# Machine-learning estimates for real and hypothetical materials

Al0.1875Ga0.8125N/In0.1875Al0.125Ga0.6875N on In0.375Ga0.625N(0001) / ML-HSE06 + spin-orbit coupling (remark: this method failed a lab check) / conduction band offset E$_{c}$(In$_{0.1875}$Al$_{0.125}$Ga$_{0.6875}$N) − E$_{c}$(Al$_{0.1875}$Ga$_{0.8125}$N): -0.40 eV
AlAs$_{0.6875}$P$_{0.3125}$/AlP heterojunction on Ge(001) / ML-HSE06 + spin-orbit coupling (remark: this method failed a lab check) / conduction band offset E$_{c}$(AlP) − E$_{c}$(AlAs$_{0.6875}$P$_{0.3125}$): -0.28 eV
In0.8125Ga0.1875As/AlAs0.125P0.6875Sb0.1875 on Si0.75Ge0.25(001) / ML-HSE06 + spin-orbit coupling (remark: this method failed a lab check) / conduction band offset E$_{c}$(AlAs$_{0.125}$P$_{0.6875}$Sb$_{0.1875}$) − E$_{c}$(In$_{0.8125}$Ga$_{0.1875}$As): 0.35 eV
Si$_{0.15625}$Ge$_{0.84375}$/Ge heterojunction on Si$_{0.5}$Ge$_{0.5}$(001) / ML-HSE06 + spin-orbit coupling (remark: this method failed a lab check) / conduction band offset E$_{c}$(Ge) − E$_{c}$(Si$_{0.15625}$Ge$_{0.84375}$): 0.03 eV
Ge/MgS$_{0.8125}$Se$_{0.125}$Te$_{0.0625}$ heterojunction on Si$_{0.875}$Ge$_{0.125}$(001) / ML-HSE06 + spin-orbit coupling (remark: this method failed a lab check) / conduction band offset E$_{c}$(MgS$_{0.8125}$Se$_{0.125}$Te$_{0.0625}$) − E$_{c}$(Ge): 0.21 eV
In$_{0.375}$Al$_{0.1875}$Ga$_{0.4375}$As/In$_{0.75}$Al$_{0.25}$As$_{0.875}$P$_{0.125}$ heterojunction on InP(110) / ML-HSE06 + spin-orbit coupling (remark: this method failed a lab check) / conduction band offset E$_{c}$(In$_{0.75}$Al$_{0.25}$As$_{0.875}$P$_{0.125}$) − E$_{c}$(In$_{0.375}$Al$_{0.1875}$Ga$_{0.4375}$As): 0.09 eV
In0.3125Al0.6875Sb/In0.25Al0.75Sb on GaSb(001) / ML-HSE06 + spin-orbit coupling (remark: this method failed a lab check) / conduction band offset E$_{c}$(In$_{0.25}$Al$_{0.75}$Sb) − E$_{c}$(In$_{0.3125}$Al$_{0.6875}$Sb): -0.02 eV
Al$_{0.8125}$Ga$_{0.1875}$As$_{0.375}$Sb$_{0.625}$/Hg$_{0.3125}$Mg$_{0.6875}$Se heterojunction on Zn$_{0.0625}$Cd$_{0.9375}$Se(001) / ML-HSE06 + spin-orbit coupling (remark: this method failed a lab check) / conduction band offset E$_{c}$(Hg$_{0.3125}$Mg$_{0.6875}$Se) − E$_{c}$(Al$_{0.8125}$Ga$_{0.1875}$As$_{0.375}$Sb$_{0.625}$): -0.82 eV
In$_{0.1875}$Ga$_{0.8125}$As$_{0.3125}$Sb$_{0.6875}$/In$_{0.8125}$Ga$_{0.1875}$P heterojunction on InP(001) / ML-HSE06 + spin-orbit coupling (remark: this method failed a lab check) / conduction band offset E$_{c}$(In$_{0.8125}$Ga$_{0.1875}$P) − E$_{c}$(In$_{0.1875}$Ga$_{0.8125}$As$_{0.3125}$Sb$_{0.6875}$): -0.14 eV
Hg$_{0.375}$Zn$_{0.625}$S$_{0.125}$Te$_{0.875}$/In$_{0.125}$Ga$_{0.875}$As heterojunction on InP(001) / ML-HSE06 + spin-orbit coupling (remark: this method failed a lab check) / conduction band offset E$_{c}$(In$_{0.125}$Ga$_{0.875}$As) − E$_{c}$(Hg$_{0.375}$Zn$_{0.625}$S$_{0.125}$Te$_{0.875}$): -0.38 eV
In$_{0.5}$Ga$_{0.5}$As/Al$_{0.25}$Ga$_{0.75}$As$_{0.625}$Sb$_{0.375}$ heterojunction on In$_{0.6875}$Al$_{0.3125}$P(110) / ML-HSE06 + spin-orbit coupling (remark: this method failed a lab check) / conduction band offset E$_{c}$(Al$_{0.25}$Ga$_{0.75}$As$_{0.625}$Sb$_{0.375}$) − E$_{c}$(In$_{0.5}$Ga$_{0.5}$As): 0.58 eV
In$_{0.5}$Ga$_{0.5}$P/In$_{0.4375}$Al$_{0.5}$Ga$_{0.0625}$As$_{0.375}$P$_{0.625}$ heterojunction on In$_{0.25}$Ga$_{0.75}$As(001) / ML-HSE06 + spin-orbit coupling (remark: this method failed a lab check) / conduction band offset E$_{c}$(In$_{0.4375}$Al$_{0.5}$Ga$_{0.0625}$As$_{0.375}$P$_{0.625}$) − E$_{c}$(In$_{0.5}$Ga$_{0.5}$P): 0.15 eV